Machine-learning estimates, not calculations

the Fe3Si(100)/FeCo(110) interface was studied in estimated r2SCAN+rVV10, where its work of separation equals 4.8 J/m^2.
Within estimated r2SCAN+rVV10, the Li2ZrF6(10-11)/RbLaO2(0001) interface is found to have a work of separation of 0.2 J/m^2.
the Co2MnGe(100)/InGaN2(100) [wurtzite (11-20)] interface was studied in estimated r2SCAN+rVV10 (remark: this method failed a lab check: work of separation), where its work of separation equals 3.1 J/m^2.
Within estimated r2SCAN+rVV10, the TaB2(10-11)/NiB(110) interface is found to have a work of separation of 3.1 J/m^2.
Within estimated r2SCAN+rVV10, P4/mmm Sr2Nb5O9(001) on P-62m TaN(11-20) is found to have a work of separation of 2.1 J/m^2.
Within estimated r2SCAN+rVV10, the Ag(110)/Cu(100) interface is found to have a work of separation of 2.4 J/m^2.
Within estimated r2SCAN+rVV10, the VN(001)/La(001) interface (remark: this method has passed no lab check, and failed one on pairs that react) is found to have a work of separation of 2 J/m^2.
Within estimated r2SCAN+rVV10, the HoAs(100)/RbLuSe2(11-20) interface (remark: this method failed a lab check: work of separation) is found to have a work of separation of 0.7 J/m^2.
the Ho(10-10)/V3Sn(100) interface was studied in estimated r2SCAN+rVV10, where its work of separation equals 3.1 J/m^2.
Within estimated r2SCAN+rVV10, the Ti3AlC2(0001)/PdCu3(111) interface is found to have a work of separation of 4.4 J/m^2.
Within estimated r2SCAN+rVV10, Fm-3m Ag(110) on Pnnm Bi2O2S(110) (remark: this method failed a lab check: work of separation) is found to have a work of separation of 0.8 J/m^2.
Within estimated r2SCAN+rVV10, the YZn(111)/SnSb2Te4(0001) interface (remark: this method failed a lab check: work of separation) is found to have a work of separation of 2.3 J/m^2.